Estimated by a model fitted to DFT

Q: What does ML-predicted r2SCAN+rVV10 give for a LaH2(111)/Mg2Ge(111) junction (remark: this method failed a lab check: work of separation)?
A: The interface separation energy is 0.9 J/m2.

Q: What does ML-predicted r2SCAN+rVV10 give for a Ca(100)/RuGa2(001) junction (remark: this method failed a lab check: work of separation)?
A: The interface separation energy is 2.1 J/m2.

Q: What does ML-predicted r2SCAN+rVV10 give for an YCrO3(001)/RbCaF3(110) junction?
A: The interface separation energy is 1.3 J/m2.

Task: estimate the ML-predicted r2SCAN+rVV10 result for a MgRh2O4(100)/BaSnO3(110) junction.
Answer: interface separation energy 2.6 J/m2

Task: estimate the ML-predicted r2SCAN+rVV10 result for a Ti3AlN(110)/BiInO3(100) junction (remark: this method failed a lab check: work of separation).
Answer: interface separation energy 4.1 J/m2

Q: What does ML-predicted r2SCAN+rVV10 give for Im-3m Nb(110) on Pnnm Pd2B(101)?
A: The interface separation energy is 4.2 J/m2.

Task: estimate the ML-predicted r2SCAN+rVV10 result for HfSiO4(100) (zircon type) covered by Na(110) (remark: this method failed a lab check: a work of adhesion's change between two substrates).
Answer: work of interfacial separation per unit area 0.7 J/m2

Task: estimate the ML-predicted r2SCAN+rVV10 result for CaF2(111) (fluorite type) covered by K(110) (remark: this method failed a lab check: a work of adhesion's change between two substrates).
Answer: work of interfacial separation per unit area 0.3 J/m2

Q: What does ML-predicted r2SCAN+rVV10 give for Ta(110) on Pd2Si(11−21) (Fe2P structure) (remark: this method has passed no lab check, and failed one on pairs that react)?
A: The work of interfacial separation per unit area is 4 J/m2.

Task: estimate the ML-predicted r2SCAN+rVV10 result for Cu(111) on Mg-ended KMgF3(001) (cubic perovskite structure) (remark: this method failed a lab check: a work of adhesion's change between two substrates).
Answer: work of interfacial separation per unit area 0.5 J/m2

Q: What does ML-predicted r2SCAN+rVV10 give for Pm-3m TmIn3(100) on Fm-3m ZrC(100)?
A: The interface separation energy is 2.4 J/m2.

Q: What does ML-predicted r2SCAN+rVV10 give for a ScPtSb(110)/ZnSe2(110) junction?
A: The interface separation energy is 1.6 J/m2.

Task: estimate the ML-predicted r2SCAN+rVV10 result for a TbMg(110)/YH2(111) junction.
Answer: interface separation energy 1.4 J/m2

Q: What does ML-predicted r2SCAN+rVV10 give for a Zr3O(0001)/Ti2O(0001) junction?
A: The interface separation energy is 4.2 J/m2.

Task: estimate the ML-predicted r2SCAN+rVV10 result for an In(101)/BeS(111)B junction (remark: this method failed a lab check: work of separation).
Answer: interface separation energy 0.6 J/m2

Task: estimate the ML-predicted r2SCAN+rVV10 result for a BaMg2P2(0001)/t-ZrO2(100) junction.
Answer: interface separation energy 1.7 J/m2

Q: What does ML-predicted r2SCAN+rVV10 give for a CaZnF4(101)/Ba3Nb2O8(01-12) junction?
A: The interface separation energy is 1 J/m2.

Q: What does ML-predicted r2SCAN+rVV10 give for KBr(001) (rock salt type) covered by Ba(110) (remark: this method failed a lab check: a work of adhesion's change between two substrates)?
A: The work of interfacial separation per unit area is 0.2 J/m2.

Q: What does ML-predicted r2SCAN+rVV10 give for Pmn21 Ag3PSe4(010) on I-42d AgAlSe2(101)?
A: The interface separation energy is 0.4 J/m2.

Q: What does ML-predicted r2SCAN+rVV10 give for a Nb2C(100)/CsO(011) junction (remark: this method failed a lab check: work of separation)?
A: The interface separation energy is 3 J/m2.

Task: estimate the ML-predicted r2SCAN+rVV10 result for YF3(010) (β-YF3 type) covered by V(110) (remark: this method failed a lab check: a work of adhesion's change between two substrates).
Answer: work of interfacial separation per unit area 0.8 J/m2

Task: estimate the ML-predicted r2SCAN+rVV10 result for a Ni3C(10-14)/Rh(111) junction.
Answer: interface separation energy 4.2 J/m2

Task: estimate the ML-predicted r2SCAN+rVV10 result for Fd-3m YIr2(111) on Pm-3m VIr3(111).
Answer: interface separation energy 4.2 J/m2

Task: estimate the ML-predicted r2SCAN+rVV10 result for a Sn2S3(001)/RbLaS2(0001) junction.
Answer: interface separation energy 0.2 J/m2

Task: estimate the ML-predicted r2SCAN+rVV10 result for SrF2(111) (fluorite type) covered by Rh(111) (remark: this method failed a lab check: a work of adhesion's change between two substrates).
Answer: work of interfacial separation per unit area 0.6 J/m2

Task: estimate the ML-predicted r2SCAN+rVV10 result for a PtGe(101)/Sb2Te3(0001) junction (remark: this method failed a lab check: work of separation).
Answer: interface separation energy 0.9 J/m2

Q: What does ML-predicted r2SCAN+rVV10 give for La2SiO5(−101) (X1 oxyorthosilicate type) covered by Pb(111) (remark: this method failed a lab check: a work of adhesion's change between two substrates)?
A: The work of interfacial separation per unit area is 0.5 J/m2.

Q: What does ML-predicted r2SCAN+rVV10 give for a NiSi(001)/CrO2(100) junction?
A: The interface separation energy is 2.4 J/m2.

Task: estimate the ML-predicted r2SCAN+rVV10 result for a MgAu(100)/A15 W(110) junction.
Answer: interface separation energy 3.4 J/m2

Q: What does ML-predicted r2SCAN+rVV10 give for a monoclinic MoO2(100)/ZrS2(0001) junction (remark: this method failed a lab check: work of separation)?
A: The interface separation energy is 0.5 J/m2.

Task: estimate the ML-predicted r2SCAN+rVV10 result for Fm-3m KCl(110) on P6/mmm Li3N(10-10).
Answer: interface separation energy 0.3 J/m2

Q: What does ML-predicted r2SCAN+rVV10 give for a PdSi(011)/BaNbO3(100) junction?
A: The interface separation energy is 1.7 J/m2.